Surrogate-model predictions

* hexagonal La2O3, complex of Cl on the O site and Zr on the La site: ML-HSE06 charge-neutral pair binding energy 0.97 eV
* alpha-quartz SiO2, S in place of one O atom beside Fe on the Si site: ML-predicted HSE06 pair binding energy (Fe_Si(0) + S_O(+1) → Fe_Si–S_O(+1)) 2.36 eV
* fluorite CaF<sub>2</sub>, defect pair of an interstitial vanadium atom and an interstitial N atom: ML-hybrid DFT (HSE06) E<sub>b</sub> for neutral pair from neutral constituents (> 0 is attractive) 4.3 eV
* β-Ga2O3 (C2/m), Li on Ga's site next to interstitial O: estimated HSE06 binding energy of the neutral pair 2.1 eV
* bixbyite Sc2O3, Mo-on-Sc substitution next to Mg occupying one Sc site: surrogate HSE06 binding energy (positive if they attract) (Mg_Sc(-1) + Mo_Sc(-1) → Mg_Sc–Mo_Sc(-2)) -0.15 eV
* theta-Al2O3 (C2/m), W_Al substitution next to W substituting for Al: ML-HSE06 binding energy (positive if they attract) (between neutral defects) 0.7 eV
* rutile (O2Ti), complex of titanium-site strontium and vanadium in an interstitial position: surrogate HSE (remark: shallow levels aren't counted) (-/2-) thermodynamic transition level below the conduction band edge 0.27 eV
* polar orthorhombic HfO2, V_O defect directly beside interstitial Co: ML-predicted HSE06 (remark: shallow levels aren't counted) transition level below conduction band (-1/-2) 0.81 eV